ML-r²SCAN+rVV10 predicts that tetragonal Tb2O2Te(103)/rhombohedral Ni3Se2(10-11) (remark: this method failed a lab check) has a work of separation per unit area of 0.91 J m⁻².

ML-r²SCAN+rVV10 gives C2/c Nb2O5(100) on P63mc CdSe(11-20) (remark: this method failed a lab check) a work of separation per unit area of 0.39 J m⁻².

ML-r²SCAN+rVV10 predicts that hexagonal TaB2(0001)/C15 NdPt2(111) (remark: this method failed a lab check) has a work of separation per unit area of 4.33 J m⁻².

ML-r²SCAN+rVV10 gives rutile IrO2(100)/tetragonal NiF2(100) (remark: this method failed a lab check) a work of separation per unit area of 2.86 J m⁻².

ML-r²SCAN+rVV10 predicts that bcc K(100)/rhombohedral Ba2NF(10-14) (remark: this method failed a lab check) has a work of separation per unit area of 0.26 J m⁻².

ML-r²SCAN+rVV10 predicts that tetragonal Ba2PbO4(001)/cubic BAs(110) (remark: this method failed a lab check) has a work of separation per unit area of 0.64 J m⁻².

ML-r²SCAN+rVV10 gives P63/mmc Tm(10-10) on Pnma Pt2Ge3(001) (remark: this method failed a lab check) a work of separation per unit area of 3.55 J m⁻².

ML-r²SCAN+rVV10 gives hexagonal VP(10-10)/SiO2(100) (I-42d) (remark: this method failed a lab check) a work of separation per unit area of 1.77 J m⁻².

ML-r²SCAN+rVV10 predicts that hexagonal Zr(0001)/cubic TaN(100) (remark: this method failed a lab check) has a work of separation per unit area of 3.71 J m⁻².

ML-r²SCAN+rVV10 predicts that Fm-3m PbS(110) on P21/c TaON(100) (remark: this method failed a lab check) has a work of separation per unit area of 0.66 J m⁻².

ML-r²SCAN+rVV10 gives tetragonal TiAl3(112)/cubic ZnSe(110) (remark: this method failed a lab check) a work of separation per unit area of 1.09 J m⁻².

ML-r²SCAN+rVV10 gives orthorhombic Cu3Sn(001)/cubic KMgF3(100) (remark: this method failed a lab check) a work of separation per unit area of 0.41 J m⁻².

ML-r²SCAN+rVV10 predicts that chalcopyrite ZnSnSb2(100)/cubic C(100) (remark: this method failed a lab check) has a work of separation per unit area of 2.37 J m⁻².

ML-r²SCAN+rVV10 predicts that tetragonal HgI2(001)/rhombohedral SrCN2(11-20) (remark: this method failed a lab check) has a work of separation per unit area of 0.26 J m⁻².

ML-r²SCAN+rVV10 gives P-6m2 WC(10-10) on Cmc21 Rb2S3(010) (remark: this method failed a lab check) a work of separation per unit area of 0.98 J m⁻².

ML-r²SCAN+rVV10 predicts that rock-salt NaI(100)/trigonal GeO2(10-10) (remark: this method failed a lab check) has a work of separation per unit area of 0.79 J m⁻².

ML-r²SCAN+rVV10 gives hexagonal Hf(10-10)/hexagonal WC(11-20) (remark: this method failed a lab check) a work of separation per unit area of 5.13 J m⁻².

ML-r²SCAN+rVV10 predicts that Fm-3m Cu(110) on Pm-3m TlCl(100) (remark: this method failed a lab check) has a work of separation per unit area of 0.67 J m⁻².

ML-r²SCAN+rVV10 predicts that fcc Pb(111)/orthorhombic ZnSiN2(100) (remark: this method failed a lab check) has a work of separation per unit area of 1.13 J m⁻².

ML-r²SCAN+rVV10 predicts that hexagonal BaAg5(0001)/cubic FeNi3(100) (remark: this method failed a lab check) has a work of separation per unit area of 2.77 J m⁻².

ML-r²SCAN+rVV10 predicts that cubic LaCd(110)/cubic GaAs(111)B, coincidence cell 2 (remark: this method failed a lab check) has a work of separation per unit area of 2.19 J m⁻².

ML-r²SCAN+rVV10 gives δ-NbN(100)/orthorhombic Pd7Se4(010), coincidence cell 3 (remark: this method failed a lab check) a work of separation per unit area of 2.09 J m⁻².

ML-r²SCAN+rVV10 predicts that L10 MnPt(110)/monoclinic Ga2Se3(010) (remark: this method failed a lab check) has a work of separation per unit area of 1.51 J m⁻².

ML-r²SCAN+rVV10 predicts that tetragonal VNi3(112)/hexagonal CaTa4O11(11-20) (remark: this method failed a lab check) has a work of separation per unit area of 1.87 J m⁻².

ML-r²SCAN+rVV10 predicts that cubic BaTe(100)/trigonal PtSe2(0001) (remark: this method failed a lab check) has a work of separation per unit area of 0.39 J m⁻².

ML-r²SCAN+rVV10 predicts that fcc Au(111)/monoclinic LaNbO4(110), coincidence cell 3 (remark: this method failed a lab check) has a work of separation per unit area of 0.63 J m⁻².

ML-r²SCAN+rVV10 gives rhombohedral LiPb(10-11)/cubic LaNi2(110) (remark: this method failed a lab check) a work of separation per unit area of 1.90 J m⁻².

ML-r²SCAN+rVV10 predicts that orthorhombic GeAsSe(001)/orthorhombic NiGe(001) (remark: this method failed a lab check) has a work of separation per unit area of 0.76 J m⁻².

ML-r²SCAN+rVV10 predicts that fcc Pt(110)/trigonal SiO2(10-11), coincidence cell 3 (remark: this method failed a lab check) has a work of separation per unit area of 1.87 J m⁻².

ML-r²SCAN+rVV10 predicts that P6/mmm SrAg5(10-10) on Pm-3m SrMg(100), fit 2 (remark: this method failed a lab check) has a work of separation per unit area of 1.85 J m⁻².

ML-r²SCAN+rVV10 gives body-centered tetragonal In(101)/cubic AlAs(110) (remark: this method failed a lab check) a work of separation per unit area of 0.74 J m⁻².

ML-r²SCAN+rVV10 predicts that hexagonal GaS(0001)/tetragonal CuInS2(110), coincidence cell 2 (remark: this method failed a lab check) has a work of separation per unit area of 0.23 J m⁻².